Predictions of a model fitted to DFT for real and hypothetical materials (not simulated directly)

formula, method, remark, electron barrier height [eV]
amorphous Ti0.9Lu0.1O1.95/Ge stack, ML-r2SCAN with hybrid band edges, a learned potential made the glass; this method failed a lab check, 1.19
amorphous Nb0.8Si0.2O2.4/single-layer MoS2 stack, ML-r2SCAN with hybrid band edges, a learned potential made the glass; this method failed a lab check, 0.46